Surrogate-model predictions

formula & theory & remark & work of separation [J/m²] \\
\hline
L21 Co$_2$MnAl(100)/cubic IrP$_3$(100) junction & ML-predicted r2SCAN+rVV10 & this method failed a lab check: work of separation & 3.4 \\
orthorhombic YGe(001)/tetragonal LaCuOSe(100) junction & ML-predicted r2SCAN+rVV10 & this method failed a lab check: work of separation & 1.3 \\
fcc Pt(111)/orthorhombic Ca$_2$Si(100) junction & ML-predicted r2SCAN+rVV10 & this method failed a lab check: work of separation & 2.8 \\
P63/mmc Ta3AlC2(0001) on Pm-3m VIr3(111) & ML-predicted r2SCAN+rVV10 & - & 6 \\
pyrochlore Bi$_2$Ru$_2$O$_7$(111)/InSe(0001) (P6$_3$/mmc) junction & ML-predicted r2SCAN+rVV10 & this method failed a lab check: work of separation & 0.4 \\
P63/mmc Re(10-10) on R-3c GaF3(11-20) & ML-predicted r2SCAN+rVV10 & this method failed a lab check: work of separation & 1.4 \\
β-Ta$_2$N(0001)/orthorhombic BaSi$_2$O$_5$(100) junction & ML-predicted r2SCAN+rVV10 & this method failed a lab check: work of separation & 0.3 \\
cubic BaMoO$_3$(110)/tetragonal VNi$_3$(101) junction & ML-predicted r2SCAN+rVV10 & - & 2.6 \\